Output of a DFT surrogate for materials that may not exist:

Within ML-r2SCAN+rVV10, the Nb2CS2/single-layer WSSe (S side down) junction is found to have a Wad (unrelaxed) of 0.34 J/m^2.

monolayer ZrNCl on 1T-TaS2 was studied in ML-r2SCAN+rVV10, where its Wad (unrelaxed) equals 0.24 J/m^2.

the Os(0001)/single-layer PbI2 junction was studied in ML-r2SCAN+rVV10, where its Wad (unrelaxed) equals 0.61 J/m^2.

monolayer PtS2 on TiC(100) was studied in ML-r2SCAN+rVV10, where its Wad (unrelaxed) equals 0.69 J/m^2.